Compound & Symmetry & System & Theory & Remark & Result \\
\hline
TlRh on top of amorphous Al2O3 & - & - & ML-r2SCAN & a learned potential made the glass & unrelaxed work of adhesion 0.30 J/m² \\
CuCrHfSe4 & Imma & - & ML-r2SCAN & without LO-TO splitting & top zone-centre optical mode 276 cm⁻¹ \\
Na3PSe4 & R3m & neutral phosphorus vacancy, in the phosphorus-rich limit & ML-r2SCAN & - & energy of formation 2.32 eV \\
1L phosphorene on a Pd(110) electrode & - & - & ML-r²SCAN+rVV10 with HSE06 band edges & this method failed a lab check & Schottky barrier Φn 0.59 eV \\
Mo3Os & Pm-3n & (110) face & ML-r2SCAN & - & workfunction 4.33 eV \\
Sn4TeGa & Pmmm & - & ML-r²SCAN+rVV10 & - & K0 50.8 GPa \\
monolayer WSSe (S side down) on PtTe & - & - & ML-r²SCAN+rVV10 with HSE06 band edges & this method failed a lab check & Schottky barrier Φn 0.82 eV \\
GaAl3Sb4 & P-43m & Mg on Al's site & ML-r²SCAN+rVV10 with HSE06 band edges & further charges may be stable & E(-1/0) - E_VBM 0.04 eV \\
junction between GaP and Al0.4375Ga0.5625As0.3125P0.6875, coherently strained to (001)-oriented InP & - & - & ML-HSE06 + spin-orbit coupling & this method failed a lab check & valence band offset Ev(first layer) − Ev(second layer) 0.17 eV \\
PtCo4Zn & P6/mmm & - & ML-r2SCAN & - & predicted band gap 0.00 eV \\
Cd3Sr(C2O4)4 & P1 & - & ML-HSE06 & - & predicted band gap 4.77 eV \\
CuMgTi2O6 & P-1 & (04-1) face, from the bulk band edges & ML-r²SCAN+U & - & ionisation energy 6.81 eV \\
LiF(100)/BaPdS2(110) stack & - & - & ML-r²SCAN+rVV10 with HSE06 band edges & - & valence band offset Ev(film) − Ev(substrate) -5.61 eV \\
TiAl3/O-terminated diamond(100) & - & - & ML-r²SCAN with HSE06 band edges & this method failed a lab check & Schottky barrier Φn 2.88 eV \\
C32H24Br4N8O10Sr & P-1 & - & ML-r²SCAN+rVV10 & - & CBM effective mass 10.9 m₀ \\
Sr2TaYb4O9 & P4/mmm & - & ML-r2SCAN & - & plasma frequency ωp 0.76 eV \\
Ta3Ti2Mn12Tl5Rh6 & P42/mmc & - & ML-r2SCAN & - & K0 112 GPa \\
KAu2PuCl6 & R-3 & - & ML-r²SCAN+rVV10 & - & CBM effective mass 27.1 m₀ \\
bcc Mo & - & Ca as a dilute alloying solute & ML-r2SCAN & - & ΔH_sol (elemental solute reference) 2.86 eV \\
amorphous silicon scandium yttrium aluminum oxide (Si0.45Sc0.23Y0.17Al0.15O1.725) & - & - & ML-r2SCAN & a learned potential made the glass & predicted band gap including tail states 4.45 eV \\
Y3BeVS7 & P63 & (11-20) face, from the bulk band edges & ML-HSE06 & - & ionisation energy 4.42 eV \\
SrCrReO6 & P312 & - & ML-r²SCAN+U & - & formation energy from the elements -2.32 eV/atom \\
ScMgZnSn & Pmmm & - & ML-r2SCAN & - & K0 69 GPa \\
Zn2Pd3Cu6 & C2/m & - & ML-r2SCAN & - & rigidity modulus 47.8 GPa \\
TlGaTe2 & C2 & - & ML-HSEsol & - & static dielectric constant 24.3 \\
LiZn2VSe4 & P-42m & - & ML-HSE06 & - & predicted band gap 1.86 eV \\
Rb6Mn3Br4Cl2F6 & P-42m & - & ML-r²SCAN+U & - & CBM effective mass 0.49 m₀ \\
amorphous Si0.6Ho0.4O1.8 on a 1L MoS2 substrate & - & - & ML-r²SCAN with hybrid band edges & a learned potential made the glass; this method failed a lab check; 4f levels left out & conduction band offset Ec(insulator) − Ec(semiconductor) 2.86 eV \\
amorphous HfxSi1−xO2 (x = 0.7) on a GaAs substrate & - & - & ML-r²SCAN with hybrid band edges & a learned potential made the glass; this method failed a lab check & conduction band offset Ec(insulator) − Ec(semiconductor) 2.51 eV \\
GeSc4Se3 & I4/mmm & neutral selenium vacancy, in the selenium-rich limit & ML-r²SCAN+rVV10 & - & energy of formation 4.40 eV \\
Nb4Ge3 & Pbam & (201) surface & ML-r2SCAN & - & workfunction 4.29 eV \\
Na2Pd6P & I4/mmm & - & ML-r2SCAN & - & predicted band gap 0.00 eV \\